{"formula": "Cs2Tl3GaI6", "sg": "#12", "xc": "ML-r2SCAN+rVV10", "cohesive energy including spin-orbit coupling [eV/atom]": 2.33}
{"formula": "SrLaMn6", "sg": "#194", "xc": "ML-DFT-r2SCAN", "cohesive energy including spin-orbit coupling [eV/atom]": 3.06}